| formula | space group | theory | elastic constant (C66) [GPa] |
|---|---|---|---|
| Ag2TiTe3 | I4/mmm | ML-r²SCAN+rVV10 | 26.0 |